These calculated values have been blurred a little, so none is exact.

Next is Ni-vacancy-assisted migration of Ni-site Al in Ni, where approximate r²SCAN puts the solute-vacancy binding energy (positive = attractive) at 0.1 eV.
Approximate r2SCAN+rVV10 with HSE06 band edges puts the valence band offset E_v(InP) − E_v(SrTiO3) for a cubic InP(100)/cubic SrTiO3(100) heterostructure at about 2.99 eV.
Going by approximate r2SCAN+rVV10, the W_ad (unrelaxed) for single-layer WS2/graphite should be about 0.31 J m-2.
Going by approximate r²SCAN, the (−/2−) charge transition level above the VBM for a defect pair of a Hf-on-Y substitution and a N-on-O substitution in cubic Y2O3 (remark: at or just beyond a band edge in HSE06) should be 5.6 eV.
Going by approximate r²SCAN, the dopant segregation energy (interface minus Si bulk) for interstitial H at the Ge/Si(111) interface (1.95×10¹⁴/cm²) should be about -0.03 eV.
The table lists the approximate r2SCAN (Ansatz, on a learned potential's structure, mesh ang: 32) energy of segregation per defect for the Ru (10-14) GB with C_i (site 1) + C_i (site 2) + S_Ru (tight site) as -1.20 eV.
The value we adopt for the approximate r²SCAN Q (diffusion) of Co-vacancy-assisted migration of Co-site Mn in hcp Co (P63/mmc, No. 194) is 2.56 eV.
The value we adopt for the approximate r2SCAN+rVV10 work of separation W_sep of a film of CsCl-type ThTe(110) on cubic CdSe(110) (remark: this method failed a lab check: work of separation) is about 1.01 J m-2.
If you need the electron injection barrier shift for Ga for Si in plane 5 (site 1, with 4 Si as neighbours) at a contact of amorphous Ti0.50Si0.50 on Si, sample 2, approximate r2SCAN (VASP, relaxed) gives 0.82 eV.
With exchange and correlation described by approximate HSE06, the energy of segregation to the interface from within Si0.5Ge0.5 for Si0.5Ge0.5 on (110) Si with N substitution for either Ge or Si at the interface (1.19×10¹⁴/cm²) (remark: another sort of site lies lower; the alloy is an ordered stand-in) is 0.1 eV.
Note that the approximate HSE06 (0/−) charge transition level below the CBM for a defect pair of a substitutional S atom and a Ni interstitial defect in Si (remark: S_Si–Ni_i(-1) has rearranged away from the named sites) is -0.4 eV.
Question: For diffusion of interstitial Ni in anatase TiO2 (I41/amd, No. 141, +2 charge state, unpaired electrons: 2), what is the 3D migration barrier in approximate HSE06? Answer: about 1.19 eV.
